Estimated by a model fitted to DFT

We ran ML-estimated HSE06 on the nearest-neighbour configuration of a vacancy on the Te sublattice and a single Zn vacancy in zinc-blende ZnTe and found that its binding energy (positive if they attract) (v_Te(0) + v_Zn(-2) → v_Te–v_Zn(-2)) is 0.62 eV.
When a Zn_Ge substitution beside a Si atom occupying a Ge site in diamond-cubic Ge is calculated with ML-estimated HSE06, the reaction energy gain for Si_Ge(0) + Zn_Ge(-2) → Si_Ge–Zn_Ge(-2) is -0.05 eV.